Estimates for ideal, clean interfaces

Compound, Method, Remark, Interfacial work of separation [J/m^2]
InP(100)/NiO(100) stack, ML-estimated r2SCAN+rVV10, -, 1.06
Fm-3m Au(110) on R-3m BaGeF6(01-12), ML-estimated r2SCAN+rVV10, this method failed a lab check: work of separation, 0.49